# Surrogate-model predictions

1. intermetallic LiRhSn$_4$ (I4/mcm): ML-r2SCAN meta-GGA transverse elastic wave velocity v$_t$ 2.50 km s⁻¹